Estimated by a model fitted to DFT

formula  functional  remark  work of separation W_sep [J m-2]
Fm-3m NaI(110) on Fm-3m Rb2Se(110)  surrogate r2SCAN+rVV10  -  0.37
P-6m2 WC(10-10) on I-4 Cu2ZnGeTe4(001)  surrogate r2SCAN+rVV10  this method failed a lab check: work of separation  1.17
Ir₂P(110) on Ga₂Te₅(101)  surrogate r2SCAN+rVV10  this method failed a lab check: work of separation  1.73
Si(111) on AlAs(111)A  surrogate r2SCAN+rVV10  -  1.7
I4/mmm TiAl3(101) on R-3m Y2C(0001)  surrogate r2SCAN+rVV10  -  2.45
AgMg(110) deposited on TiAl-terminated Ti₃AlN(001) (antiperovskite type)  surrogate r2SCAN+rVV10  this method has passed no lab check, and failed one on pairs that react  2.11
PdAs₂(110) on Cu₂CdGeSe₄(001)  surrogate r2SCAN+rVV10  this method failed a lab check: work of separation  0.61
Pmmn Cu3Al(001) on P4/nmm InBi(001)  surrogate r2SCAN+rVV10  -  1.2